These calculated values have been blurred a little, so none is exact.

Question: For Y-doped Ni at 550 K, what is the free energy of solute segregation to grain boundaries in approximate DFT-r2SCAN? Answer: about -1.4 eV.
The approximate DFT-r2SCAN prediction for the free energy of solute segregation to grain boundaries of Cl-doped Ti at 800 K is about -0.1 eV.
Entry for Si-doped Mo at 600 K: approximate DFT-r2SCAN free energy of solute segregation to grain boundaries = -0.86 eV.
Based on approximate DFT-r2SCAN, the free energy of solute segregation to grain boundaries for Na-doped Au at 400 K is estimated at about -0.24 eV.
For B-doped Ti at 800 K, the approximate DFT-r2SCAN free energy of solute segregation to grain boundaries is 0.06 eV.
